# Output of a DFT surrogate for materials that may not exist (not simulated directly)

When a-Se-Ga-Te-N (24 at.% Ga, 20 at.% Te and 17 at.% N, balance Se) is calculated with ML-DFT (r2SCAN) (remark: a learned potential made the glass), the low-frequency dielectric constant is 17.6.

When amorphous Ga₀.₃₅Mg₀.₃₁Sn₀.₂Zn₀.₁₄Ox is calculated with ML-DFT (r2SCAN) (remark: a learned potential made the glass), the low-frequency dielectric constant is 12.2.

When amorphous Ge₀.₄Se₀.₂₅As₀.₁₉Si₀.₁₆ is calculated with ML-DFT (r2SCAN) (remark: a learned potential made the glass), the low-frequency dielectric constant is 16.8.

When amorphous Bi₀.₈₄Ge₀.₁₆Ox is calculated with ML-DFT (r2SCAN) (remark: a learned potential made the glass), the low-frequency dielectric constant is 23.9.

We ran ML-DFT (r2SCAN) on amorphous Al49Si25P15K11 oxide (remark: a learned potential made the glass) and found that its low-frequency dielectric constant is 5.63.

When amorphous lanthanum silicon hafnium oxynitride (La₀.₆₄Si₀.₂Hf₀.₁₆O₁.₁₂N₀.₃₇₃) is calculated with ML-DFT (r2SCAN) (remark: a learned potential made the glass), the low-frequency dielectric constant is 22.5.

When amorphous Si₀.₄₂Ti₀.₃₈Y₀.₂Ox is calculated with ML-DFT (r2SCAN) (remark: a learned potential made the glass), the low-frequency dielectric constant is 12.5.

When amorphous Zn₀.₇₂Si₀.₁₈W₀.₁Ox is calculated with ML-DFT (r2SCAN) (remark: a learned potential made the glass), the low-frequency dielectric constant is 11.2.

We ran ML-DFT (r2SCAN) on amorphous Zn35W33In22Sn10 oxide (remark: a learned potential made the glass) and found that its low-frequency dielectric constant is 13.7.

When amorphous Te₀.₅₉S₀.₃₃Ge₀.₀₈ is calculated with ML-DFT (r2SCAN) (remark: a learned potential made the glass), the low-frequency dielectric constant is 24.0.

When amorphous Ta₀.₆₅Ge₀.₃₅Ox is calculated with ML-DFT (r2SCAN) (remark: a learned potential made the glass), the low-frequency dielectric constant is 13.3.

We ran ML-DFT (r2SCAN) on amorphous Fe61Ti39 oxide (remark: a learned potential made the glass) and found that its low-frequency dielectric constant is 21.7.

We ran ML-DFT (r2SCAN) on amorphous Si52Co48 oxide (remark: a learned potential made the glass) and found that its low-frequency dielectric constant is 6.63.

We ran ML-DFT (r2SCAN) on amorphous Te₀.₇₁Ge₀.₁₅Se₀.₁₄ (remark: a learned potential made the glass) and found that its low-frequency dielectric constant is 26.3.

When amorphous Ti53Sc47 at 2.476 g/cm³ is calculated with ML-DFT (r2SCAN) (remark: a learned potential made the glass), the low-frequency dielectric constant is 16.0.

When amorphous La79Sr21 oxide is calculated with ML-DFT (r2SCAN) (remark: a learned potential made the glass), the low-frequency dielectric constant is 23.2.

We ran ML-DFT (r2SCAN) on amorphous Ge₀.₄₉Se₀.₃In₀.₂₁ (remark: a learned potential made the glass) and found that its low-frequency dielectric constant is 26.2.

We ran ML-DFT (r2SCAN) on amorphous aluminum barium oxynitride (Al₀.₈₄Ba₀.₁₆O₀.₄₆₂N₀.₆₃₈) (remark: a learned potential made the glass) and found that its low-frequency dielectric constant is 10.9.

We ran ML-DFT (r2SCAN) on amorphous Bi₀.₄₃Al₀.₄₃Ca₀.₁₄Ox (remark: a learned potential made the glass) and found that its low-frequency dielectric constant is 15.8.

When amorphous Zr48Se52 is calculated with ML-DFT (r2SCAN) (remark: a learned potential made the glass), the low-frequency dielectric constant is 20.1.

When amorphous Ge38Si7Se55 is calculated with ML-DFT (r2SCAN) (remark: a learned potential made the glass), the low-frequency dielectric constant is 15.6.

We ran ML-DFT (r2SCAN) on amorphous La76Si17C7 oxynitride with 25% N (remark: a learned potential made the glass) and found that its low-frequency dielectric constant is 24.1.

When amorphous Te₀.₆₈Ge₀.₁₉P₀.₁₃ is calculated with ML-DFT (r2SCAN) (remark: a learned potential made the glass), the low-frequency dielectric constant is 27.4.

When amorphous Te₀.₆₅Ge₀.₂₃S₀.₁₂ is calculated with ML-DFT (r2SCAN) (remark: a learned potential made the glass), the low-frequency dielectric constant is 23.6.